Estimates, from a fitted model

For each compound: ML-estimated Debye temperature θ_D [K]; ML-estimated volume per atom [Å³]; ML-estimated bulk modulus B [gigapascals]; ML-estimated formation enthalpy [eV/atom]
YGe2, 282 21 76 -0.66
Pb0.8Bi0.2, 98.7 31 40 -0.05
Gd3Ge8P3, 314 20 80 -0.65
Zn0.58Rh0.36Se1.6S0.4, 249 21 60 -0.53
CrRu2S2N, 451 13.2 170 -0.48
Al2Ir2O7, 538 9.7 260 -2.0
SrGe2As2, 285 24 57 -0.54
Cs6Zr3Hg2I22, 102 44 12 -1.3
Ba0.92Ni4Sb4.7Sn7.3, 263 23 80 -0.33
Cr3Pb2P2, 217 18.1 65 -0.25
MgAs2Ru2, 332 15.9 120 -0.45
Al0.16Re1.84O7 [No. 19], 216 15.6 22 -1.6
Mo4Te8Ti2, 218 24 53 -0.53
Sc57Rh13, 293 22 72 -0.48
BaAg2SnS2Se2, 172 26 35 -0.9
CeAl4VC5, 613 12.0 160 -0.40